Task: estimate the ML-HSE result for Fr₂Cs₄Hg₃Pt₃Br₁₈ [I4/mmm].
Answer: estimated bandgap 2.01 eV

Task: estimate the ML-HSE result for ScFe6Al5O18 [P3].
Answer: estimated bandgap 3.60 eV

Q: What does ML-HSE give for Sm₆Mn₂AlTlS₁₄ [P6₃mc] (remark: 4f levels left out)?
A: The estimated bandgap is 1.90 eV.

Task: estimate the ML-HSE result for Co₃₁RuO₄₈ [R3].
Answer: estimated bandgap 2.39 eV

Q: What does ML-HSE give for Ba₆SrZr(BO₃)₆ [R3̄]?
A: The estimated bandgap is 5.93 eV.

Task: estimate the ML-G0W0 with spin-orbit coupling result for P₄O₇Se [P1̄].
Answer: estimated bandgap 6.28 eV

Q: What does ML-HSE give for K6OTe2 [P-3m1]?
A: The estimated bandgap is 2.67 eV.

Q: What does ML-HSE give for C₁₉H₁₆N₄O [Cc]?
A: The estimated bandgap is 3.52 eV.

Task: estimate the ML-HSE result for ScAl6N7 [P63].
Answer: estimated bandgap 5.12 eV

Q: What does ML-HSE give for Ag8SSe2 [Cm]?
A: The estimated bandgap is 0.05 eV.

Q: What does ML-HSE give for Ba3LaIrO6 [R-3c]?
A: The estimated bandgap is 3.27 eV.

Q: What does ML-HSE give for InHgBr3 [Pnma]?
A: The estimated bandgap is 2.58 eV.

Q: What does ML-HSE give for NaLa₃Sb₄AtAu₃ [P1]?
A: The estimated bandgap is 0.63 eV.

Task: estimate the ML-HSE result for PbW₁₇Se₃₆ [P6̄m2].
Answer: estimated bandgap 0.09 eV

Task: estimate the ML-G0W0 with spin-orbit coupling result for Rb₆AcSb₃ [R3̄m].
Answer: estimated bandgap 1.25 eV

Q: What does ML-HSE give for Sr₃Ir₂Bi₄ [C2/m]?
A: The estimated bandgap is 0.00 eV.

Task: estimate the ML-evGW0 result for TeSb₃ [Im3̄].
Answer: estimated bandgap 0.53 eV

Task: estimate the ML-HSE result for C₁₁H₁₁FN₂O [P2₁].
Answer: estimated bandgap 4.37 eV

Q: What does ML-HSE give for Cs₂LiAlP₂ [F4̄3m]?
A: The estimated bandgap is 1.89 eV.

Task: estimate the ML-HSE result for TaIrS₄ [Pmn2₁].
Answer: estimated bandgap 1.11 eV

Task: estimate the ML-HSE result for LaAgSnSe3 [Cmcm].
Answer: estimated bandgap 1.67 eV

Task: estimate the ML model of an optimally tuned hybrid with spin-orbit coupling result for WSeS [P3m1].
Answer: estimated bandgap 1.15 eV

Q: What does ML-HSE give for Ba₂₄RuNb₇O₄₈ [P3̄]?
A: The estimated bandgap is 2.23 eV.

Q: What does ML-HSE give for Ti₈H₆EuNO₈ [P1̄]?
A: The estimated bandgap is 0.06 eV.